Machine-learning estimates, not calculations

ML-predicted r2SCAN+rVV10 predicts that a CrB(010)/In(101) junction has a work of separation per unit area of 3.14 J/m2.
ML-predicted r2SCAN+rVV10 predicts that P4/mmm K2PdCl4(001) on I-42m Zr3GeO8(001) has a work of separation per unit area of 0.25 J/m2.
ML-predicted r2SCAN+rVV10 gives a Pd7Se4(010)/KNdTe2(10-11) junction (remark: this method failed a lab check: work of separation) a work of separation per unit area of 1.06 J/m2.
ML-predicted r2SCAN+rVV10 gives a Zr(10-10)/CaWO4(101) junction (remark: this method failed a lab check: work of separation) a work of separation per unit area of 1.5 J/m2.
ML-predicted r2SCAN+rVV10 predicts that a V3Si(110)/IrSb3(110) junction (remark: this method failed a lab check: work of separation) has a work of separation per unit area of 3.44 J/m2.
ML-predicted r2SCAN+rVV10 gives a Nb3S4(10-10)/cubic TaN(100) junction a work of separation per unit area of 1.88 J/m2.
ML-predicted r2SCAN+rVV10 predicts that Co(0001) in contact with scheelite-type CaMoO4(112) (remark: this method failed a lab check: a work of adhesion's change between two substrates) has an interface separation energy of 0.87 J/m2.
ML-predicted r2SCAN+rVV10 predicts that a hexagonal CdSe(11-20)/YF3(101) junction has a work of separation per unit area of 0.37 J/m2.